Surrogate-model predictions for materials that may not exist (not first-principles results):

NbGa14MoC4 (space group R-3m) / ML-r²SCAN / daylight through a 10 nm film: 15.5 %
Ti4MoNi (space group P4/mmm) / ML-r²SCAN / resistivity times mean free path along best axis: 7.4 ×10⁻¹⁶ Ω m²